Surrogate-model predictions

alpha-Al2O3 in R-3c, Sn on Al's site next to interstitial C / estimated HSE (remark: shallow levels aren't counted) / (0/−) thermodynamic transition level above the valence band edge: 4.83 eV
monoclinic hafnia in P2₁/c, #14, pair made of a Fe dopant on a Hf site and a Sr dopant on a Hf site / ML-HSE (remark: shallow levels aren't counted) / (−/2−) thermodynamic transition level above the valence band edge: 1.7 eV
w-aluminum nitride, pair made of interstitial Al and vanadium in an interstitial position / ML-predicted HSE (remark: shallow levels aren't counted) / (5+/4+) thermodynamic transition level above the valence band edge: 1.54 eV
IGZO in P2/m, #10, pair made of a Se dopant on an O site and Mn in an interstitial position, long-range-ordered alloy / ML-predicted HSE (remark: shallow levels aren't counted) / (2+/+) thermodynamic transition level above the valence band edge: 2.1 eV
ordered Hf₀.₅Zr₀.₅O₂ in Pc, #7, pair made of a Li dopant on a Hf site and a Ti dopant on a Hf site, long-range-ordered alloy / surrogate HSE (remark: shallow levels aren't counted) / (2+/+) thermodynamic transition level above the valence band edge: 0.46 eV
rock-salt magnesia, pair made of an As dopant on a Mg site and a vacant O site / estimated HSE (remark: shallow levels aren't counted) / (3+/2+) thermodynamic transition level above the valence band edge: 2.17 eV
β-gallium(III) oxide in C2/m, #12, pair made of a Mo dopant on a Ga site and Fe in an interstitial position / estimated HSE (remark: shallow levels aren't counted) / (2+/+) thermodynamic transition level above the valence band edge: 2.54 eV
monoclinic ZrO2 in P21/c, C on Zr's site next to interstitial H / ML-estimated HSE (remark: shallow levels aren't counted) / (2+/+) thermodynamic transition level above the valence band edge: 0.49 eV
sinoite (disilicon dinitride oxide), pair made of a P dopant on an O site and a S dopant on an O site / surrogate HSE (remark: shallow levels aren't counted) / (2+/+) thermodynamic transition level above the valence band edge: 0.81 eV
wurtzite gallium(III) nitride, pair made of an As dopant on a N site and a La dopant on a Ga site / ML-predicted HSE (remark: shallow levels aren't counted) / (+/0) thermodynamic transition level above the valence band edge: 0.77 eV
c-silicon, pair made of Cl in an interstitial position and Fe in an interstitial position / ML-estimated HSE (remark: shallow levels aren't counted) / (+/0) thermodynamic transition level above the valence band edge: 0.98 eV
2H-molybdenum disulphide in P6₃/mmc, #194, pair made of a Ga dopant on a Mo site and a Nb dopant on a Mo site / ML-HSE (remark: shallow levels aren't counted) / (0/−) thermodynamic transition level above the valence band edge: 0.11 eV
tetragonal STO in I4/mcm, #140, pair made of a Ca dopant on a Ti site and F in an interstitial position / ML-predicted HSE (remark: shallow levels aren't counted) / (−/3−) thermodynamic transition level above the valence band edge: 1.16 eV
anatase (titania), pair made of a F dopant on an O site and Ni in an interstitial position / surrogate HSE (remark: shallow levels aren't counted) / (2+/+) thermodynamic transition level above the valence band edge: 3.12 eV
CuAu-I ordered In₀.₅Ga₀.₅As in P-4m2, #115, pair made of a vacant As site and vanadium in an interstitial position, long-range-ordered alloy / ML-predicted HSE (remark: shallow levels aren't counted) / (+/0) thermodynamic transition level above the valence band edge: 0.56 eV
bixbyite indium(III) oxide in Ia-3, #206, pair made of a Te dopant on an O site and interstitial In / estimated HSE (remark: shallow levels aren't counted) / (7+/5+) thermodynamic transition level above the valence band edge: 0.08 eV
CaF2 in Fm-3m, C on Ca's site next to a vacancy of F / estimated HSE (remark: shallow levels aren't counted) / (4−/5−) thermodynamic transition level above the valence band edge: 9.03 eV
hexagonal lanthana in P-3m1, #164, pair made of a vacant La site and Cu in an interstitial position / ML-predicted HSE (remark: shallow levels aren't counted) / (0/−) thermodynamic transition level above the valence band edge: 1.35 eV
low quartz (silicon dioxide), pair made of a Ca dopant on a Si site and F in an interstitial position / surrogate HSE (remark: shallow levels aren't counted) / (−/2−) thermodynamic transition level above the valence band edge: 3.5 eV
3C-silicon carbide, pair made of a Zn dopant on a Si site and Na in an interstitial position / ML-estimated HSE (remark: shallow levels aren't counted) / (0/−) thermodynamic transition level above the valence band edge: 0.52 eV
boron nitride in F-43m, #216, pair made of a Lu dopant on a B site and a Mg dopant on a B site / estimated HSE (remark: shallow levels aren't counted) / (2+/+) thermodynamic transition level above the valence band edge: 0.03 eV
2H-WS2 in P63/mmc, Hf on W's site next to O on S's site / surrogate HSE (remark: shallow levels aren't counted) / (0/−) thermodynamic transition level above the valence band edge: 0.25 eV
cubic Y2O3 in Ia-3, Ca on Y's site next to P on Y's site / ML-HSE (remark: shallow levels aren't counted) / (+/−) thermodynamic transition level above the valence band edge: 3.99 eV
zinc-blende gallium(III) arsenide in F-43m, #216, pair made of a Li dopant on a Ga site and a P dopant on an As site / ML-estimated HSE (remark: shallow levels aren't counted) / (0/−) thermodynamic transition level above the valence band edge: 0.18 eV